Properties predicted by machine learning.

Calculations on Li5NbSe4F2 (Amm2) with ML-r2SCAN yield a r2SCAN E_g w/o SOC of 1.46 eV.
With ML-r2SCAN, we obtain for C5H5F5O2Zn (P-1) a r2SCAN E_g w/o SOC of 4.47 eV.
Calculations on Sc2IClO2 (P4/nmm) with ML-r2SCAN yield a r2SCAN E_g w/o SOC of 2.67 eV.
With ML-r2SCAN, we obtain for FrLiCdPo2 (I-4m2, No. 119) a r2SCAN E_g w/o SOC of 1.13 eV.
Calculations on LiAlSF8 (Immm) with ML-r2SCAN yield a r2SCAN E_g w/o SOC of 4.69 eV.
Calculations on C12H14CoN4O6 (P-1) with ML-r2SCAN yield a r2SCAN E_g w/o SOC of 1.68 eV.
Calculations on CsRbWO2F4 (Ama2) with ML-r2SCAN yield a r2SCAN E_g w/o SOC of 4.22 eV.
With ML-r2SCAN, we obtain for Rb3Dy2(NH2)9 (R-3c, No. 167) (remark: 4f levels left out) a r2SCAN E_g w/o SOC of 3.14 eV.